# Properties predicted by machine learning for possibly hypothetical materials (not first-principles results)

Compound	Space group	System	Theory	Remark	Result
Rh(001) on BaO(110) (rock salt structure)	-	-	ML-r2SCAN+rVV10 with HSE06 band edges	-	n-SBH 1.01 eV
aluminum(111) on a calcium tungstate (001) (scheelite structure) substrate	-	-	ML-r2SCAN+rVV10	this method failed a lab check	interfacial cleavage energy 0.57 J m⁻²
AgGaGeS₄ (AGGS)	No. 143	-	ML-r2SCAN+rVV10	-	static relative permittivity 8.7
Mn5Ir	P-62m	-	ML-PBEsol	-	resistivity ρ at 300 K 56 μΩ-cm
MoY₁₈Zn₁₇N₃₆	No. 164	-	ML-HSE06	-	estimated VBM–CBM gap 0.27 eV
Tl₄Te₅S	No. 166	(101̄4) surface	ML-r2SCAN+rVV10	-	specific surface energy 0.31 J m⁻²
Au₃Mg₅Ca₂	No. 36	-	ML-r2SCAN	-	formation enthalpy -0.55 eV/atom
Sr₆AsP₃	No. 14	-	ML-r2SCAN+rVV10	-	electron effective mass 0.253 m₀
nickel(111) on a sodium fluoride (110) (rock salt structure) substrate	-	-	ML-r2SCAN+rVV10	this method failed a lab check	interfacial cleavage energy 0.63 J m⁻²
a-Si₀.₄₉Al₀.₄₄Sr₀.₀₇O₁.₂₉N₀.₂₈	-	-	ML-r2SCAN	a learned potential made the glass	ΔE_f -2.66 eV/atom
Y₂PSe	No. 194	-	ML-r2SCAN	-	plasma energy ħω_p 3.82 eV
GaRhFeY	No. 216	-	ML-r2SCAN	-	plasma energy ħω_p 3.08 eV
strontium germanate/strontium titanate heterojunction grown on La₀.₅Y₀.₅Ga₀.₂₅Sc₀.₇₅O₃(001)	-	-	an ML model of a dielectric-dependent hybrid with spin–orbit coupling	this method failed a lab check	valence band lineup (SrGeO₃ measured from SrTiO₃) -0.12 eV
Ni₄Sr₈O₁₅	No. 47	(100) surface	ML-r2SCAN	-	E_ad of H using r²SCAN -2.00 eV
HfZnN₂	No. 156	-	ML-DD-r2SCANH with spin-orbit coupling	-	estimated VBM–CBM gap 3.50 eV
Li2PbSe3	Cmc21	-	ML-evGW0	-	estimated VBM–CBM gap 2.05 eV
PtBaSb	No. 109	(105) surface	ML-r2SCAN	-	electron work function 3.37 eV
Sn₄AgCu₃La₁₆O₄	No. 139	(001) surface	ML-r2SCAN	-	specific surface energy 0.63 J m⁻²
Ni₂Li₂O₃	No. 12	-	ML-r2SCAN	-	direction-averaged phonon thermal conductivity of the isotopically pure crystal at 300 K from the Boltzmann transport equation with r2SCAN 13.8 W m⁻¹ K⁻¹
GeC (germanium carbide)	No. 25	substitutional Sn impurity at the Ge site	an ML model of the study of a defect (r2SCAN, against HSE06's band edges)	further charges may be stable	ΔH_f of the defect at E_F = E_VBM + E_g/2 in its most favorable growth limit 1.34 eV
Ca₂DySi₃Sb₂Pt₂	No. 194	-	ML-r2SCAN	-	plasma energy ħω_p 3.47 eV
MoNiCuNb₈	No. 81	-	ML-r2SCAN	-	formation enthalpy -0.01 eV/atom
WSSe monolayer (Se side down) on an indium(001) electrode	-	-	ML-r2SCAN+rVV10 with HSE06 band edges	this method failed a lab check	n-SBH 0.84 eV
CaY14HfON15	P4/mmm	neutral O vacancy, O-rich	ML-r2SCAN	-	defect formation energy 6.45 eV